hexagonal Pt4PrN (P6/mmm)
functional: ML-r²SCAN
interband ε2 (1.5 eV): 26.5

triclinic Au3Pt2Mo2V3Ba (P1)
functional: ML-r²SCAN
interband ε2 (1.5 eV): 31.4

trigonal Pb2La4PC2 (P-3m1)
functional: ML-r2SCAN+rVV10
interband ε2 (1.5 eV): 13.9

monoclinic Ca2GaGeBi4 (C2/c)
functional: ML-r2SCAN+rVV10
interband ε2 (1.5 eV): 29.3